Within ML-r²SCAN+rVV10, C18H12Cl2P2O [P-1, triclinic] is found to have an electron effective mass of 6.6 m₀. Within ML-r²SCAN+U+rVV10, WCs2OF5 [I4mm, tetragonal] is found to have an electron effective mass of 10.8 m₀. Within ML-r2SCAN, SrTeON2 [P1, triclinic] is found to have an electron effective mass of 0.86 m₀. V2BeSe4 [Ima2, orthorhombic] was studied in ML-r2SCAN, where its electron effective mass equals 3.5 m₀. Within ML-r²SCAN+rVV10, MnCaBaSe3 [Cmcm, orthorhombic] is found to have an electron effective mass of 0.61 m₀. Ag3SO4 [P-3m1] was studied in ML-r2SCAN, where its electron effective mass equals 0.52 m₀. In31WTe16S32 [Cm] was studied in ML-r²SCAN+rVV10, where its electron effective mass equals 0.52 m₀. Sr5Al6GeMo2O22 [P312, trigonal] was studied in ML-r2SCAN, where its electron effective mass equals 6.7 m₀. Within ML-r2SCAN, LaSO4Cl [C2/m, monoclinic] is found to have an electron effective mass of 7.4 m₀. LaMg3Bi3 [R-3] was studied in ML-r²SCAN+rVV10, where its electron effective mass equals 0.64 m₀. Within ML-r²SCAN+U, CoMn2BaF11 [P21/m, monoclinic] is found to have an electron effective mass of 8.5 m₀. Within ML-r2SCAN, TiTl2Ge3O9 [P63/m, hexagonal] is found to have an electron effective mass of 1.39 m₀. Gd2TeO6 [P21/c, monoclinic] was studied in ML-r²SCAN+U, without spin-orbit coupling, over all directions, where its electron effective mass equals 0.77 m₀. calcium pyroniobate [Cc, monoclinic] was studied in ML-r2SCAN, where its electron effective mass equals 1.53 m₀. Cs4H8Br3F [P1, triclinic] was studied in ML-r²SCAN+rVV10, where its electron effective mass equals 0.75 m₀. Within ML-r2SCAN, Pd3CoSr8O12 [P21, monoclinic] is found to have an electron effective mass of 7.4 m₀.